These calculated values have been blurred a little, so none is exact

α-Al2O3, one Mg atom in place of a host Al atom in the first coordination shell of Hf at a site normally held by Al | approximate HSE06 | complex binding energy for total charge +1: 0 eV
ZrSiO4 (space group I41/amd), vacancy left by a missing Si atom and H at an interstitial site on neighbouring sites | approximate HSE06 (remark: v_Si can rearrange into a lower defect) | binding energy (positive if they attract) (v_Si(-4) + H_i(+1) → v_Si–H_i(-3)): 3.22 eV
rutile TiO2, hydrogen interstitial beside a vacant titanium site | approximate HSE06 (remark: sensitive to the host's soft mode; the host may rearrange around v_Ti–H_i(0); the host may rearrange around v_Ti(0)) | binding energy (positive if they attract) (between neutral defects): 2.13 eV
cubic GaAs, one C atom in place of a host As atom directly beside a single Mg atom replacing Ga | approximate HSE06 | binding energy (positive if they attract) (between neutral defects): -0.33 eV